Machine-learning estimates, not calculations

Cmcm YGe3(010)/Pm-3m NbIr3(100) was studied in ML-estimated r2SCAN+rVV10, where its separation work equals 5.05 J m⁻².
Within ML-estimated r2SCAN+rVV10, Fm-3m Pd(111)/Pnma Ni2Si(001) is found to have a separation work of 4.55 J m⁻².
Within ML-estimated r2SCAN+rVV10, Fm-3m Rh2P(111)/Pm-3m Ni3Si(110) is found to have a separation work of 4.21 J m⁻².
P4/mbm Mo3B2(201)/Pm-3m SmRh(110) was studied in ML-estimated r2SCAN+rVV10, where its separation work equals 3.57 J m⁻².
Within ML-estimated r2SCAN+rVV10, P-3m1 SrMg2Bi2(10-11)/P2_12_12_1 KAs(001) is found to have a separation work of 0.45 J m⁻².
Within ML-estimated r2SCAN+rVV10, P6_3/mmc Nb4AlC3(0001)/Im-3m Mo(110) is found to have a separation work of 5.01 J m⁻².
Within ML-estimated r2SCAN+rVV10, Immm Ti3B4(001)/P4_2/mnm IrO2(110) is found to have a separation work of 5.41 J m⁻².
P-3m1 Sc2C(0001)/I4_1/amd ZrSiO4(100) was studied in ML-estimated r2SCAN+rVV10 (remark: this method failed a lab check: work of separation), where its separation work equals 2.07 J m⁻².
Within ML-estimated r2SCAN+rVV10, Im-3m Ir3Ge7(100)/P4/nmm SmSF(001) (remark: this method failed a lab check: work of separation) is found to have a separation work of 0.99 J m⁻².
Within ML-estimated r2SCAN+rVV10, I4/mmm Y2BiO2(103) on C2/c LuNbO4(010) (remark: this method failed a lab check: work of separation) is found to have a separation work of 1 J m⁻².
Within ML-estimated r2SCAN+rVV10, Pm-3m MgAu(111)/Pnma CoB(001) is found to have a separation work of 2.67 J m⁻².
Within ML-estimated r2SCAN+rVV10, R-3m KTbS2(0001)/Cmcm AgCuS(100) is found to have a separation work of 0.45 J m⁻².
Within ML-estimated r2SCAN+rVV10, Fm-3m KI(110)/R-3m KErS2(0001) is found to have a separation work of 0.34 J m⁻².
Within ML-estimated r2SCAN+rVV10, Pm-3m ErMg(110)/Cmcm Pd3Te2(010) is found to have a separation work of 2.99 J m⁻².
Within ML-estimated r2SCAN+rVV10, Pnma PdGe(011)/I-42d MgGeAs2(100) (remark: this method failed a lab check: work of separation) is found to have a separation work of 1.4 J m⁻².
P63/mmc Li3P(10-10) on Fm-3m SrCl2(111) was studied in ML-estimated r2SCAN+rVV10, where its separation work equals 0.28 J m⁻².
Pm-3m TiRu(100)/Pm-3m NiAl(110) was studied in ML-estimated r2SCAN+rVV10, where its separation work equals 3.84 J m⁻².
Within ML-estimated r2SCAN+rVV10, Cmcm CrB(111)/Fm-3m VN(100) is found to have a separation work of 2.2 J m⁻².
the Sb(0001)–litharge-type PbO(001) interface was studied in ML-estimated r2SCAN+rVV10 (remark: this method failed a lab check: a work of adhesion's change between two substrates), where its ideal work of separation (W_sep) equals 0.29 J m⁻².
Fm-3m La(100)/I4/mcm Zr2Si(101) was studied in ML-estimated r2SCAN+rVV10, where its separation work equals 2.37 J m⁻².
P4_2/nmc ZrO2(001)/Pna2_1 MgSiN2(010) was studied in ML-estimated r2SCAN+rVV10, where its separation work equals 3.11 J m⁻².
Within ML-estimated r2SCAN+rVV10, I4/mcm Ta2Si(211)/Pnma ThS2(100) (remark: this method failed a lab check: work of separation) is found to have a separation work of 1.83 J m⁻².
P6_3/mmc Ta4AlC3(0001)/F-43m InSb(110) was studied in ML-estimated r2SCAN+rVV10 (remark: this method failed a lab check: work of separation), where its separation work equals 2.3 J m⁻².
Within ML-estimated r2SCAN+rVV10, Pnma Cr3C2(001)/Ima2 Ca2Al2O5(010) (remark: this method failed a lab check: work of separation) is found to have a separation work of 2.14 J m⁻².